# Properties predicted by machine learning for materials that may not exist (not first-principles results)

monoclinic Ir₁₃Si₂ (C2/m, No. 12) by ML-r2SCAN => hydrostatic bulk modulus 329 GPa